Estimates for ideal, clean interfaces

[surrogate r2SCAN+rVV10] tetragonal Cu2ZnSiTe4(001)/tetragonal FeGa3(001): ideal work of separation = 1.4 J m⁻²
[surrogate r2SCAN+rVV10] P63/mmc Ta2GaC(0001) on P63/mmc Ti3Al(20-21): ideal work of separation = 4.9 J m⁻²
[surrogate r2SCAN+rVV10] Pm-3m AuZn(111) on Pm-3n Nb3Te(100): ideal work of separation = 3.1 J m⁻²
[surrogate r2SCAN+rVV10] Pnnm CrB4(001) on Pcca BiGaO3(010) (remark: this method failed a lab check: work of separation): ideal work of separation = 1 J m⁻²
[surrogate r2SCAN+rVV10] cubic LaZn(100)/hexagonal Pm(0001): ideal work of separation = 2.2 J m⁻²
[surrogate r2SCAN+rVV10] Im-3m Cr(110) on I4/mmm ZrAl3(101): ideal work of separation = 3.3 J m⁻²
[surrogate r2SCAN+rVV10] Pm-3m HoRh(110) on P63/mmc Co(10-10): ideal work of separation = 3.4 J m⁻²
[surrogate r2SCAN+rVV10] fcc Pd(100)/orthorhombic BaCl2(001) (remark: this method failed a lab check: work of separation): ideal work of separation = 0.8 J m⁻²
[surrogate r2SCAN+rVV10] fcc Co(100)/orthorhombic Sb2Se3(100) (remark: this method failed a lab check: work of separation): ideal work of separation = 2.4 J m⁻²
[surrogate r2SCAN+rVV10] cubic Ge(111)/rhombohedral TlBiS2(0001): ideal work of separation = 0.6 J m⁻²
[surrogate r2SCAN+rVV10] cubic TbHg(100)/tetragonal Zr3Te(100): ideal work of separation = 2.5 J m⁻²
[surrogate r2SCAN+rVV10] hexagonal SrPd5(11-21)/fcc Cu(110): ideal work of separation = 3.1 J m⁻²
[surrogate r2SCAN+rVV10] WC-type MoP(10-11)/fcc Pd(111): ideal work of separation = 4.1 J m⁻²
[surrogate r2SCAN+rVV10] hexagonal Nb3S4(10-10)/cubic MgAl2O4(110) (remark: this method failed a lab check: work of separation): ideal work of separation = 1.1 J m⁻²
[surrogate r2SCAN+rVV10] tetragonal TiGa3(112)/spinel MgSc2S4(100) (remark: this method failed a lab check: work of separation): ideal work of separation = 1.2 J m⁻²
[surrogate r2SCAN+rVV10] tetragonal Th2N2Te(101)/tetragonal LuVO4(100): ideal work of separation = 0.9 J m⁻²
[surrogate r2SCAN+rVV10] orthorhombic BaAg2(011)/orthorhombic SrSn(001): ideal work of separation = 1.3 J m⁻²
[surrogate r2SCAN+rVV10] cubic FeCo(110)/orthorhombic Sr2Sn(001) (remark: this method failed a lab check: work of separation): ideal work of separation = 1.9 J m⁻²
[surrogate r2SCAN+rVV10] tetragonal ZrAl3(001)/tetragonal Mo2B(001): ideal work of separation = 4.7 J m⁻²
[surrogate r2SCAN+rVV10] P6/mmm ThIr5(10-10) on I-42m V3S(110): ideal work of separation = 4.3 J m⁻²
[surrogate r2SCAN+rVV10] cubic BaTe(100)/post-perovskite CaPtO3(110): ideal work of separation = 1.4 J m⁻²
[surrogate r2SCAN+rVV10] CsCl-type YbIn(100)/tetragonal SrNb4O6(001): ideal work of separation = 1.8 J m⁻²
[surrogate r2SCAN+rVV10] rhombohedral NaYS2(0001)/trigonal CaMg2Bi2(0001): ideal work of separation = 0.5 J m⁻²
[surrogate r2SCAN+rVV10] fcc Ag(100)/orthorhombic MgB4(100) (remark: this method failed a lab check: work of separation): ideal work of separation = 1.3 J m⁻²